These calculated values have been blurred a little, so none is exact

wurtzite AlN, complex of one Hf atom in place of a host Al atom and Ga substituting for Al at nearest-neighbour separation by approximate HSE06 → binding energy when E_F lies at mid-gap 0.2 eV
θ-Al2O3, V_O defect paired with an empty O lattice site at nearest-neighbour distance by approximate HSE06 (remark: v_O–v_O(+4) has rearranged away from the named sites; v_O–v_O(+4) may not be converged) → binding energy for E_F pinned at the valence band's top -0.71 eV
h-BN (P63/mmc), interstitial H next to interstitial H by approximate HSE06 (remark: H_i–H_i(+2) is lower with its parts further apart) → fixed-charge binding energy (q = +2) -0.71 eV
ZrSiO4 (I41/amd), La on the Zr site beside La in place of one Zr atom by approximate HSE06 → fixed-charge binding energy for La_Zr(-1) + La_Zr(-1) → La_Zr–La_Zr(-2) -0.31 eV
wurtzite BeO (P63mc), B on Be's site next to a vacancy of O by approximate HSE06 (remark: B_Be–v_O(-3) can rearrange into a lower defect; B_Be–v_O can rearrange into a lower defect) → fixed-charge binding energy for B_Be(-3) + v_O(0) → B_Be–v_O(-3) 2.5 eV
crystalline InGaZnO4, with Ga and Zn ordered in rows, Zn_Ga-V_O complex by approximate HSE06 → binding energy (positive if they attract) (Fermi level at the conduction band's bottom) -0.07 eV
Si-I, B on Si's site next to interstitial Cr by approximate HSE06 → association energy for B_Si(-1) + Cr_i(+1) + h⁺ → B_Si–Cr_i(+1) 0.67 eV
monoclinic HfO2, F_O-Sr_Hf pair by approximate HSE06 (remark: the host may rearrange around Sr_Hf(0)) → binding energy (positive if they attract) (between neutral defects) 5.38 eV
monoclinic ZrO2 (P21/c), La_Zr substitutional defect and one H atom in an interstitial position side by side by approximate HSE06 → charge-neutral pair binding energy 5.25 eV
wurtzite ZnO, Al on Zn's site next to interstitial H by approximate HSE06 → binding energy at E_F = mid-gap -0.34 eV
diamond-cubic Ge (Fd-3m), complex of the S-on-Ge substitution and one B atom in place of a host Ge atom at nearest-neighbour separation by approximate HSE06 → neutral binding energy 0.98 eV
wurtzite GaN, 1NN complex of the N monovacancy with C substituting for Ga by approximate HSE06 (remark: C_Ga–v_N can rearrange into a lower defect) → neutral-state association energy 1.81 eV
zinc-blende SiGe (F-43m), interstitial O next to a single Si vacancy, an ordered alloy by approximate HSE06 (remark: v_Si–O_i(-1) can rearrange into a lower defect) → binding energy when E_F lies at mid-gap 0.9 eV
Hf0.5Zr0.5O2 in hafnia's polar orthorhombic form, with Hf and Zr in alternate (001) planes, Si substituting for Hf and C at a site normally held by O on neighbouring sites by approximate HSE06 (remark: the host may rearrange around C_O(+4)) → stabilization energy of the pair in C_O(+4) + Si_Hf(0) → C_O–Si_Hf(+4) 2.89 eV
zinc-blende ZnS, Zn monovacancy paired with a single S vacancy at nearest-neighbour distance by approximate HSE06 (remark: the host may rearrange around v_S–v_Zn(+2); the host may rearrange around v_Zn(+1)) → binding energy for E_F pinned at the valence band's top 1.12 eV
beta-Ga2O3 (C2/m), nearest-neighbour configuration of Li substituting for Ga and the Si-on-Ga substitution by approximate HSE06 → stabilization energy of the pair in Li_Ga(-1) + Si_Ga(+1) → Li_Ga–Si_Ga(0) 0.58 eV